Estimated by a model fitted to DFT

Fm-3m Ir2P(110) on P63/mmc Hf(10-11) / estimated r2SCAN+rVV10 / ideal work of separation: 4.9 J/m^2
LuMg (110) [Pm-3m]/YNiSb (100) [F-43m] interface / estimated r2SCAN+rVV10 (remark: this method failed a lab check: work of separation) / ideal work of separation: 2.1 J/m^2